Machine-learning estimates, not calculations

crystal; functional; remark; work of separation [J m⁻²]
rhombohedral PdCoO2(01-12) on an inverse perovskite Ti3AlN(110) substrate; ML-estimated r2SCAN+rVV10; -; 4.36
tetragonal CrO2(101) on an oP10-CrB4(100) substrate; ML-estimated r2SCAN+rVV10; -; 3.45
orthorhombic ScGe2(021) on a face-centered cubic Rh(100) substrate; ML-estimated r2SCAN+rVV10; -; 4.42
A15 W(110) on a Nowotny–Juza LiZnN(110) substrate; ML-estimated r2SCAN+rVV10; this method failed a lab check: work of separation; 3.61
monoclinic TaAs2(20-1) on a hexagonal PtSb(10-10) substrate; ML-estimated r2SCAN+rVV10; -; 1.15
I41/a CaZnF4(101) on I-42d ZnGeP2(101); ML-estimated r2SCAN+rVV10; -; 0.88
rhombohedral Al2O3(0001) on a trigonal Nd2O2Se(0001) substrate; ML-estimated r2SCAN+rVV10; -; 1.87
hexagonal Ti2AlC(0001) on a grossite CaAl4O7(100) substrate; ML-estimated r2SCAN+rVV10; this method failed a lab check: work of separation; 2.3
rutile-type IrO2(100) on a rhombohedral LaAlO3(11-20) substrate; ML-estimated r2SCAN+rVV10; this method failed a lab check: work of separation; 3.15
interface between Mg(0001) and zircon-type ZrSiO4(101); ML-estimated r2SCAN+rVV10; this method failed a lab check: a work of adhesion's change between two substrates; 1.28
tetragonal Ta2B(001) on a NaCl-type KH(110) substrate; ML-estimated r2SCAN+rVV10; this method failed a lab check: work of separation; 0.96
P63/mmc Ta2GaC(0001) on I4/mcm Zr2Si(211); ML-estimated r2SCAN+rVV10; -; 4.43
cubic Pd13Te3(100) on a half-Heusler YNiSb(100) substrate; ML-estimated r2SCAN+rVV10; this method failed a lab check: work of separation; 2.6
tetragonal Hf3Si2(100) on a tetragonal Fe2B(001) substrate; ML-estimated r2SCAN+rVV10; -; 4.26
tetragonal NbP(101) on a cubic TiN(100) substrate; ML-estimated r2SCAN+rVV10; -; 1.4
monoclinic As2Te3(100) on a tetragonal SnF4(001) substrate; ML-estimated r2SCAN+rVV10; -; 0.21
cubic YZn(110) on an orthorhombic Cu3Ge(100) substrate; ML-estimated r2SCAN+rVV10; -; 2.61
monoclinic Cu2SiS3(010) on a bixbyite Lu2O3(110) substrate; ML-estimated r2SCAN+rVV10; -; 1.79
MgCu2-type ZrW2(110) on an orthorhombic NiGe(101) substrate; ML-estimated r2SCAN+rVV10; -; 4.31
A15 W(110) on an A15 Nb3Te(110) substrate; ML-estimated r2SCAN+rVV10; -; 5.89
interface between Be(0001) and Fe2P-type Pd2Si(10−11); ML-estimated r2SCAN+rVV10; this method has passed no lab check, and failed one on pairs that react; 2.56
orthorhombic LiC(101) on a chalcopyrite CaGeN2(110) substrate; ML-estimated r2SCAN+rVV10; -; 0.74
face-centered cubic Al(111) on a cubic PtSn2(111) substrate; ML-estimated r2SCAN+rVV10; -; 1.3
Cmc21 Ag5SbS4(010) on P-3m1 Ag2BaS2(0001); ML-estimated r2SCAN+rVV10; -; 0.48